Machine-learning estimates, not calculations

| Compound | Symmetry | Case | Functional | Remark | Result |
|---|---|---|---|---|---|
| monoclinic ZrO2 | - | interstitial Ni immediately neighbouring the Be-on-Zr substitution | surrogate HSE06 | shallow levels aren't counted | transition level above valence band (+1/0) 1.44 eV |
| B3 AlAs | - | extra, interstitial hydrogen atom paired with a lithium interstitial | estimated HSE06 | shallow levels aren't counted | ε(+2/0) referenced to the valence band edge 0.51 eV |
| rutile SnO2 | - | Li on the Sn sublattice and one P atom in place of a host Sn atom on neighbouring sites | ML-HSE06 | shallow levels aren't counted | energy of the +2/+1 transition above the valence band top 0.31 eV |
| monoclinic HfO2 | - | interstitial Cu atom in the first coordination shell of the Al_Hf substitutional defect | ML-predicted HSE06 | shallow levels aren't counted | ε(0/-2) referenced to the valence band edge 5.15 eV |
| wurtzite AlN | P63mc | Sr on Al's site next to interstitial vanadium (V, which isn't a vacancy) | estimated DFT-HSE06 | shallow levels aren't counted | trap level E_t − E_v (+2/+1) 2.24 eV |
| 2H-MoS2 | P63/mmc | substitutional Si on the Mo sublattice paired with substitutional Zr on the Mo sublattice | ML-HSE06 | shallow levels aren't counted | transition level above valence band (-1/-2) 0.21 eV |
| cubic Sc2O3 | - | Te in place of one O atom paired with a F interstitial | ML-predicted HSE06 | shallow levels aren't counted | +3/+2 level relative to the VBM 1.3 eV |
| SiGe, ordered as zinc blende (the real alloy is random) | - | Na substituting for Ge next to interstitial Ni | ML-estimated HSE06 | shallow levels aren't counted | transition level for -1/-2 relative to the VBM 0.96 eV |
| fluorite CaF2 | - | nearest-neighbour configuration of Re occupying one Ca site and an extra H atom between lattice sites | surrogate HSE06 | shallow levels aren't counted | position of the -1/-2 level above the VBM 8.74 eV |
| rutile TiO2 | P42/mnm | empty Ti lattice site as a nearest neighbour of Ca substituting for Ti | surrogate HSE06 | shallow levels aren't counted | transition level above valence band (-2/-6) 1.24 eV |
| HfZrO4 | Pc | Sb at a Zr site beside O replacing a Hf atom, an ordered alloy | surrogate HSE06 | shallow levels aren't counted | transition level above valence band (-3/-5) 4.43 eV |
| 4H-SiC | - | substitutional Ag on the Si site with one C atom in an interstitial position as its nearest neighbour | ML-predicted HSE06 | shallow levels aren't counted | transition level above valence band (+2/+1) 0.07 eV |
| rhombohedral perovskite LaAlO3 | - | 1NN complex of a vacancy left by a missing Al atom with a single Ta atom replacing Al | surrogate HSE06 | shallow levels aren't counted | transition level for -1/-2 relative to the VBM 4.92 eV |
| zinc-blende GaP | - | Hf occupying one Ga site immediately neighbouring O at a site normally held by P | ML-predicted HSE06 | shallow levels aren't counted | ε(0/-1) − E_V 2.24 eV |
| beta-Ga2O3 | C2/m | N_O substitution beside As on the O site | surrogate HSE06 | shallow levels aren't counted | transition level above valence band (+2/+1) 2.31 eV |
| bixbyite In2O3 | Ia-3 | nearest-neighbor pair of magnesium on the indium site and an arsenic atom occupying an oxygen site | surrogate HSE06 | shallow levels aren't counted | energy of the 0/-1 transition above the valence band top 2.57 eV |
| α-quartz SiO2 | P3221 | Al on Si's site next to a vacancy of Si | surrogate HSE06 | shallow levels aren't counted | -4/-5 ionization level above the VBM 6.27 eV |
| rutile GeO2 | - | 1NN complex of As substituting for Ge with a single I atom replacing O | ML-predicted HSE06 | shallow levels aren't counted | thermodynamic charge transition level (+3/+2) from the valence band 0.01 eV |
| θ-Al2O3 | - | Ga-on-O substitution directly beside a single Li interstitial | estimated HSE06 | shallow levels aren't counted | +2/+1 ionization level above the VBM 2.79 eV |
| CuAu-I ordered InGaAs2 | - | 1NN complex of a single C interstitial with the Cl_i defect, an ordered alloy | ML-HSE06 | shallow levels aren't counted | transition level above valence band (+1/0) 0.58 eV |
| α-SnO | P4/nmm | complex of boron replacing a tin atom and an In_Sn substitution | ML-estimated HSE06 | shallow levels aren't counted | E(0/-1) − E_VBM 0.6 eV |
| hafnon, HfSiO4 | - | complex of Mg on the Si sublattice and the Si-on-Hf substitution at nearest-neighbour separation | ML-HSE06 | shallow levels aren't counted | transition level for -3/-4 relative to the VBM 6.34 eV |
| h-BN | P63/mmc | single Sn atom replacing B in the first coordination shell of a single B interstitial | estimated HSE06 | shallow levels aren't counted | E(0/-1) − E_VBM 4.75 eV |
| bulk 2H-WS2 | - | Sb-on-W substitution as a nearest neighbour of Mg at a site normally held by W | ML-estimated HSE06 | shallow levels aren't counted | ε(-1/-2) − E_V 0.89 eV |
| diamond | - | aluminum substituting for carbon next to substitutional barium on the carbon sublattice | ML-predicted HSE06 | shallow levels aren't counted | energy of the 0/-1 transition above the valence band top 2.1 eV |
| wurtzite BeO | - | In on Be's site next to Ti on Be's site | surrogate HSE06 | shallow levels aren't counted | transition level above valence band (+2/+1) 4.49 eV |
| wurtzite GaN | P63mc | C atom occupying a Ga site paired with Hf substituting for Ga | ML-HSE06 | shallow levels aren't counted | thermodynamic +2/+1 level above the valence band 2.68 eV |
| hexagonal La2O3 | - | Na atom at an interstitial site beside Nb replacing a La atom | surrogate HSE06 | shallow levels aren't counted | transition level above valence band (0/-1) 4.83 eV |
| cubic Y2O3 | Ia-3 | one Mn atom in an interstitial position paired with one Ti atom in place of a host Y atom at nearest-neighbour distance | ML-predicted HSE06 | shallow levels aren't counted | position of the -1/-2 level above the VBM 5.45 eV |
| ZrSiO4 | I41/amd | scandium replacing a zirconium atom paired with an extra, interstitial copper atom | estimated HSE06 | shallow levels aren't counted | ε(0/-2) above the valence band maximum 5.81 eV |
| wurtzite ZnO | P63mc | Ga on O's site next to Sr on Zn's site | surrogate HSE06 | shallow levels aren't counted | thermodynamic +1/-1 level above the valence band 1.95 eV |
| 2H-WSe2 | P63/mmc, No. 194 | complex formed by a substitutional Nb impurity at the W site and a vanadium interstitial | estimated DFT-HSE06 | shallow levels aren't counted | trap level E_t − E_v (+/0) 1.24 eV |